Surrogate-model predictions

Compound, Method, Work per unit area to separate the interface into two free surfaces [J/m²]
P42/ncm AuI(001) on Fm-3m NaCl(100), ML-r2SCAN+rVV10, 0.2
cubic Ge(100) grown on fluorite-type HgF2(110), ML-r2SCAN+rVV10, 1.9